{"formula": "ZnSe(110) (F-43m)/LaOS(110) (Cmce) interface", "xc": "ML-r2SCAN+rVV10 with HSE06 band edges", "valence offset (film less substrate) [eV]": -1.2}
{"formula": "Cu(001) on Si3N4(10−10) (α-silicon nitride structure)", "xc": "ML-r2SCAN+rVV10", "remark": "this method failed a lab check", "work of separation [J/m²]": 2.1}
{"formula": "Bi4As2Se3", "sg": "P-3m1, #164", "case": "Co interstitial defect (Co_i)", "xc": "an ML model of the study of a defect (r2SCAN+rVV10, against HSE06's band edges)", "remark": "further charges may be stable", "defect's formation energy in mid-gap, under the growth that favours it [eV]": 0.9}
{"formula": "KSr2AlP3", "sg": "C2/m, #12", "xc": "ML-DFT (r2SCAN)", "shear modulus [GPa]": 26}
{"formula": "melt-quenched amorphous Sb24Ge23Ga13S40", "xc": "ML-r2SCAN+D3", "remark": "a learned potential made the glass", "predicted gap without tail states [eV]": 1.4}
{"formula": "4H-SiC(000-1) with a V2C overlayer", "xc": "ML-DFT (r2SCAN)", "interface energy [J/m²]": 2.7}
{"formula": "SrY2O4 (strontium yttrate)", "sg": "Fd-3m, #227", "xc": "ML-DFT (r2SCAN)", "electronic permittivity by r2SCAN": 3.5}
{"formula": "RhP2 (rhodium diphosphide)", "sg": "I4/mcm, #140", "case": "(101) face", "xc": "ML-DFT (r2SCAN)", "work function [eV]": 5.1}
{"formula": "C6H4F2 (difluorobenzene)", "sg": "P21/c, #14", "xc": "ML-hybrid DFT (HSE06)", "predicted band gap [eV]": 4.9}
{"formula": "LiMoRuIn", "sg": "P-421m", "xc": "ML-r2SCAN+rVV10", "formation energy [eV/atom]": 0.0}
{"formula": "SiO2/HfO2 (amorphous, oxide dipole layer with Cs/Sm = 50/50)", "xc": "ML-DFT (r2SCAN)", "remark": "a learned potential made the glass; this method failed a lab check; the HfO2 is largely crystalline", "threshold shift [V]": -1.22}
{"formula": "amorphous Ti50O36Si14 oxynitride with 22% N", "xc": "ML-DFT (r2SCAN)", "remark": "a learned potential made the glass", "static dielectric constant": 20}
{"formula": "Cu(100) (Fm-3m) covered by In(101) (I4/mmm), lattice match 4", "xc": "ML-r2SCAN+rVV10", "remark": "this method failed a lab check", "work of separation [J/m²]": 2.2}
{"formula": "LaCeY3Si3Ni2", "sg": "Ima2, #46", "xc": "ML-DFT (r2SCAN)", "formation energy [eV/atom]": -0.7}
{"formula": "monolayer WSSe (S side down) on Al(111)", "xc": "ML-r2SCAN+rVV10", "unrelaxed work of separation [J/m²]": 0.4}
{"formula": "Ba2Bi2O5", "sg": "P21/c", "case": "Al on Bi's site, in the growth that favours it most", "xc": "ML-r2SCAN with HSE06 band edges", "remark": "further charges may be stable", "formation energy with Fermi level in mid gap [eV]": 1.6}